Properties predicted by machine learning (not first-principles results)

With ML-r²SCAN, we obtain for a neutral P vacancy in CeCo2P2 (P4/nmm) (P-rich) a formation energy of 2.72 eV.
Calculations on a neutral Pt vacancy in PtMgGe (P1) (Pt-rich) with ML-r²SCAN yield a formation energy of 1.98 eV.